Please note that all values here are machine-learned estimates of the indicated method's results, not actual calculations or measurements. Some random noise has been added.

The estimated HSE06 data give the binding energy for Ti at an interstitial site and the Mo-on-Ca substitution on neighbouring sites in fluorite CaF2 (remark: all defects neutral) as 2.7 eV.
For reference, the estimated r2SCAN relaxed separation work (lower of the values for leaving the impurity on the film or on the substrate) for Al3Sc(111) in contact with ZrC(001) (rock salt structure) across an interface containing N impurities at 8.3e14 cm⁻² (remark: not checked against measurements) is 1.0 J/m².
As for one Co atom in an interstitial position at the boundary between Si(001) and a film of Y5Sn3 (remark: an idealized interface), the best-site segregation energy (interface minus semiconductor interior) with estimated r2SCAN comes out at -1.67 eV.
The table lists the estimated r2SCAN best-site segregation energy for one Nb atom in an interstitial position at the SiGe(001) face beneath a layer of Cd (hcp) (remark: an idealized interface) as -0.58 eV.
When the Cu(111)-on-Mo2N(001) (anti-anatase structure) interface carrying F at a dose of 1.1e15 cm^-2 (remark: not checked against measurements) is treated with estimated r2SCAN, the interfacial work of separation (both surfaces relaxed, impurity retained by the one that binds it more strongly) is 1.1 J/m².
According to estimated HSE06, the trap binding energy (last interstitial only, all species neutral, positive if trapped) for interstitial O attached to a cluster of two Mg substituted next to a vacancy in germanium equals 3.1 eV.
At the estimated HSE06 level, the defect binding energy (pair and separate parts all uncharged, positive means bound) for BAs containing the N_As substitutional defect and an interstitial Au atom as nearest neighbours is 2.8 eV.
For the minimum segregation energy (interface minus semiconductor interior, at the most favourable site) for the NiGe (MnP type)/Si(111) heterointerface hosting the Fe_i defect (remark: an idealized interface), the estimated r2SCAN value is -2.2 eV.
When the nearest-neighbour configuration of Y on the Ce sublattice and one C atom in place of a host O atom in CeO2 (Fm-3m) is treated with estimated HSE06, the neutral-state binding energy is -0.4 eV.
In the estimated r2SCAN description of one Mn atom in an interstitial position at the boundary between Si(001) and a film of HfMo2 (remark: an idealized interface), the dopant segregation energy (positive if the dopant prefers the semiconductor interior to every interface site) is -2.3 eV.
Estimated r2SCAN work of separation (relaxed, with the impurity staying on whichever surface gives the lower energy) for the Ru(0001)/MgO(001) (rock salt structure) interface after the addition of B at an areal density of 13.6 nm^-2 (remark: not checked against measurements): 0.73 J/m2.
When TiN(001) on molybdenum disilicide-type MoSi2(001) with a sheet density of 9.8e14 O atoms per cm² between them (remark: not checked against measurements) is treated with estimated r2SCAN, the relaxed separation energy per unit area is about 2.2 J/m2.
For the binding energy (neutral pair relative to its separate neutral parts, positive if bound) of a vacancy on the O sublattice in HfO2 (Pca21) after capturing an extra Ni atom between lattice sites, estimated HSE06 yields 2.29 eV.
Estimated r2SCAN | the Ga_Si substitutional defect where LaGa2 meets Si(001) (remark: an idealized interface) | segregation energy (final minus initial energy as the dopant leaves the semiconductor interior for the best interface site) | -1.1 eV
With estimated r2SCAN+rVV10, the relaxed film-substrate work of separation for the TiAl(101)-on-anti-rutile-type Ti2N(101) interface carrying 6.2e14 C atoms per square centimetre (remark: this method has passed no lab check, and failed one on pairs that react) is 3.8 J/m2.
The value we adopt for the estimated HSE06 neutral-state binding energy of the P-on-Si substitution paired with one As atom in place of a host C atom at nearest-neighbour distance in SiC (F-43m) is 1.54 eV.
